Task: estimate the ML-r²SCAN result for Rh2PdSc9 (space group P4/mmm).
Answer: absorption of a small sphere in water (700 to 1350 nm) 5.80 μm²/μm³

Task: estimate the ML-r²SCAN result for Ba6Ti2Sb3AsC4 (space group P3m1).
Answer: elastic constant (C44) 15.4 GPa

Q: What does ML-r2SCAN+rVV10 give for a neutral Ca vacancy defect (Vac_Ca) in orthorhombic calcium palladium hydride (Ca₂PdH₄) (space group Pnma)?
A: The change of the net moment by a vacancy is 0.005 μB.

Task: estimate the ML-r2SCAN+rVV10 result for Al₀.₆₂Ti₀.₂₃Hf₀.₀₉La₀.₀₆Ox glass (remark: a learned potential made the glass).
Answer: mean bond length 1.940 Å

Task: estimate the ML-r²SCAN result for monoclinic NiTe₄Au₂ (space group C2/m).
Answer: unscreened plasma energy of free electrons 4.36 eV

Q: What does ML-r2SCAN+rVV10 give for a film of Cd(0001) on SrMoO₄(112) (scheelite type) (remark: this method failed a lab check)?
A: The contact angle is 93 degrees.

Task: estimate the ML-r²SCAN result for PtPd2 (space group Pnma).
Answer: states at Fermi level 1.57 per eV per atom

Q: What does ML-r²SCAN give for cubic intermetallic ZrMoCrMn (space group F4̄3m)?
A: The reflectance (450 nm) is 57.8 %.